Estimates for ideal, clean interfaces

formula  method  remark  work of separation [J m⁻²]
Fm-3m Rh(110) on Pm-3m K3AuO(110)  estimated r2SCAN+rVV10  this method failed a lab check: work of separation  1.5
Ca₃VN₃ (100) on top of Cr₂O₃ (01-12)  estimated r2SCAN+rVV10  -  1.9
Pnma NiSi(001) on P63/mmc Ho(0001)  estimated r2SCAN+rVV10  -  3.7
PtSb (10-11) on top of Pt₂Ge₃ (201)  estimated r2SCAN+rVV10  -  2
P-43m Cu3TaSe4(110) on Cmc21 Sr2Nb2O7(010)  estimated r2SCAN+rVV10  -  0.6
Pb (111) on top of Mo₃B₂ (110)  estimated r2SCAN+rVV10  -  2.6
P21/c Pt5Se4(001) on P42/nmc ZrO2(001)  estimated r2SCAN+rVV10  this method failed a lab check: work of separation  0.5
Sc₂C (0001) on top of AlF₃ (0001)  estimated r2SCAN+rVV10  this method failed a lab check: work of separation  1.9
YRh₂ (111) on top of NbB (001)  estimated r2SCAN+rVV10  -  4
YSi (010) on top of Ti₂N (111)  estimated r2SCAN+rVV10  -  2
SrZnO₂ (001) on top of Ca₃AsN (110)  estimated r2SCAN+rVV10  -  1.1
Ga (001) on top of LaRh₂ (100)  estimated r2SCAN+rVV10  -  3.2
Ag(111) on Si-ended La2SiO5(010) (X1 oxyorthosilicate structure)  estimated r2SCAN+rVV10  this method failed a lab check: a work of adhesion's change between two substrates  0.7
Pnnm CrB4(100) on Cmc21 SrBi2Ta2O9(100)  estimated r2SCAN+rVV10  this method failed a lab check: work of separation  3
Ta (100) on top of SiTe₂ (01-11)  estimated r2SCAN+rVV10  -  3.7
Ti₅Si₃ (10-10) on top of V₂AlC (0001)  estimated r2SCAN+rVV10  -  5